YGa$_{4}$In(1 1 0) (Cmmm, orthorhombic); ML-DFT-r2SCAN; work function: 4.13 eV
Li$_{3}$Cr$_{4}$AgSn$_{4}$Se$_{12}$ (Cmc2$_{1}$, orthorhombic); ML-DFT-r2SCAN; m$_{h}$*: 1.47 m₀
amorphous Si58Mg25Al17 oxide; ML-r2SCAN+rVV10 (remark: a learned potential made the glass); density ρ: 2.60 g/cc
Ti$_{3}$V$_{6}$C$_{8}$ (P6$_{3}$/mmc, hexagonal); ML-DFT-r2SCAN; B$_{0}$: 275 GPa
TiGe$_{2}$/CdZnTe$_{2}$(110); ML-DFT-r2SCAN; interface energy: 1.01 J/m²
Ba$_{0.5}$Pb$_{0.5}$HfO$_{3}$–BaGeO$_{3}$ heterointerface, (001) orientation, at the in-plane lattice constant of Ba$_{0.5}$Sr$_{0.5}$Sn$_{0.25}$Ti$_{0.75}$O$_{3}$; an ML model of a dielectric-dependent hybrid + spin-orbit coupling (remark: this method failed a lab check); barrier height for holes going from the first layer to the second layer: 0.44 eV
Al0.75Ga0.25As0.25Sb0.75/In0.5Al0.5As0.5625Sb0.4375 on GaSb(001); ML-HSE06 + spin-orbit coupling (remark: this method failed a lab check); barrier height for electrons going from the first layer to the second layer: -0.45 eV
Cs3ScAlAsO6 (Pnma); ML-DFT-HSE06; estimated band gap: 4.79 eV
amorphous Si$_{0.6}$Al$_{0.4}$O$_{0.72}$N$_{0.72}$/4H-SiC insulator-semiconductor interface; ML-r2SCAN with hybrid band edges (remark: a learned potential made the glass; this method failed a lab check); barrier height for electrons going from the semiconductor to the insulator: 1.55 eV
ordered SiTe$_{0.5}$Se$_{1.5}$(1 1 0) (P4$_{2}$nm, tetragonal); ML-r2SCAN+rVV10; valence band maximum below the vacuum level: 5.44 eV
CdIn₂PbN₄ (I4̄2m); ML-DFT-r2SCAN; formation enthalpy: 0.12 eV atom⁻¹
Na3AgO2 (Ibam), Ca on Ag's site; ML-r2SCAN with HSE06 band edges (remark: further charges may be stable); (+/0) level relative to the valence band maximum: 2.03 eV
YGaAl (P63/mmc), (10-14) surface; ML-DFT-PBEsol; work function: 3.84 eV
BaNb2O6 (P21/c); ML-DFT-r2SCAN; average lattice thermal conductivity κ$_{L}$ at room temperature without isotope scattering (Boltzmann transport equation, r2SCAN): 2.70 W m⁻¹ K⁻¹
Sc$_{8}$CN$_{3}$(0001) (R-3m, rhombohedral); ML-r2SCAN+rVV10; work function: 4.37 eV
AuGaTe(1 0 0) (C2/m, monoclinic); an ML model of the study of adsorption in HSE06+D4 (starting from r2SCAN+rVV10's structures); Cl* adsorption energy ΔE$_{ads}$ (hybrid DFT, HSE06+D4): -0.23 eV
I4/mcm Co2B(101) on P21/c HfO2(11-1); ML-r2SCAN+rVV10 with HSE06 band edges (remark: this method failed a lab check); barrier height Φ$_{Bn}$: 2.01 eV
TiN(110) contact to monolayer TiS$_{3}$; ML-r2SCAN+rVV10 with HSE06 band edges (remark: this method failed a lab check); barrier height Φ$_{Bn}$: 0.16 eV
non-crystalline Ge$_{9}$In$_{12}$Si$_{21}$Te$_{58}$; ML-DFT-HSE06 (remark: a learned potential made the glass); estimated electronic gap not counting tail states: 1.62 eV
Mn$_{6}$Ga$_{5}$Al (Cmmm, orthorhombic); ML-DFT-PBEsol; bulk resistivity at room temperature: 24.8 μΩ·cm
ordered CdS$_{0.75}$Se$_{0.25}$ (R3m, rhombohedral), Se$_{Cd}$ defect, under the most favorable growth conditions for the defect; ML-r2SCAN+rVV10 with HSE06 band edges (remark: further charges may be stable); formation energy ΔE$_{f}$ with the Fermi level at the center of the bandgap: 1.78 eV
crystalline Ti$_{3}$WC$_{4}$ deposited on amorphous HfSiO$_{4}$; ML-DFT-r2SCAN (remark: a learned potential made the glass; this method failed a lab check); WF_eff: 4.45 eV
Mg$_{0.1875}$Zn$_{0.8125}$O–In$_{0.25}$Al$_{0.75}$N heterointerface, (0001) orientation, at the in-plane lattice constant of ZnO; ML-HSE06 + spin-orbit coupling (remark: this method failed a lab check); barrier height for holes going from the first layer to the second layer: 0.12 eV
Hf6Ti3InN2 (Pmc21); ML-DFT-r2SCAN; formation enthalpy: -0.74 eV atom⁻¹